These calculated values have been blurred a little, so none is exact

{"compound": "hexagonal GaN", "system": "first-neighbour pair formed by the Fe-on-Ga substitution and Sn occupying one Ga site", "method": "approximate HSE06", "position of the +1/0 level above the VBM [eV]": 2.91}
{"compound": "hafnon, HfSiO4", "system": "vacancy on the Si site beside Ti in place of one Hf atom", "method": "approximate HSE06", "remark": "Ti_Hf–v_Si can rearrange into a lower defect", "ε(-1/-3) above the valence band maximum [eV]": 3.1}
{"compound": "α-Al2O3", "system": "single Ca atom replacing Al immediately neighbouring the Ca-on-Al substitution", "method": "approximate HSE06", "transition level above valence band (0/-1) [eV]": 1.43}
{"compound": "monoclinic HfO2", "system": "H_i-H_i pair", "method": "approximate HSE06", "CBM-referenced depth of ε(0/-2) [eV]": 1.52}
{"compound": "4H-SiC", "system": "complex of Si at a site normally held by C and a single N interstitial at nearest-neighbour separation", "method": "approximate HSE06", "remark": "Si_C–N_i can rearrange into a lower defect", "location of ε(+1/-1) above the valence band edge [eV]": 2.36}
{"compound": "β-Ga2O3", "system": "1NN complex of the N-on-O substitution with Ti occupying one Ga site", "method": "approximate HSE06", "+1/0 level relative to the VBM [eV]": 2.12}
{"compound": "m-ZrO2", "system": "first-neighbour pair formed by Si at a site normally held by Zr and one Ga atom in place of a host Zr atom", "method": "approximate HSE06", "remark": "the host may rearrange around Ga_Zr–Si_Zr(+1); the host may rearrange around Ga_Zr–Si_Zr(+2)", "E(+2/+1) − E_VBM [eV]": 0.22}
{"compound": "cubic Y2O3", "space_group": "Ia-3", "system": "vacancy on the Y sublattice directly beside Al substituting for Y", "method": "approximate HSE06", "binding energy for E_F pinned at mid-gap [eV]": 0.84}
{"compound": "rhombohedral LaAlO3", "system": "nearest-neighbor pair of Hf on the Al site and substitutional Hf on the Al sublattice", "method": "approximate HSE06", "stabilization energy of the pair in Hf_Al(+1) + Hf_Al(+1) → Hf_Al–Hf_Al(+2) [eV]": -0.42}
{"compound": "Si3N4", "system": "Ga atom at an interstitial site in charge state +1, β-phase", "method": "approximate r2SCAN", "migration barrier (along [0 0 1]) [eV]": 0.15}
{"compound": "GaAs", "space_group": "F-43m", "system": "vacancy-mediated nitrogen diffusion, zinc-blende, on As's site, paired with a vacancy of As, charge -1", "method": "approximate r2SCAN", "remark": "The lowest form's or the saddle's largest moves, in the smaller cell and then in HSE06, add up to over 0.8 Å, so HSE06's value is less sure", "energy barrier for diffusion (excluding formation) (in all three dimensions) [eV]": 2.04}
{"compound": "silicon", "system": "nearest-neighbor pair of a Cr atom at an interstitial site and Ge substituting for Si", "method": "approximate HSE06", "binding energy with pair and constituents neutral [eV]": 0.38}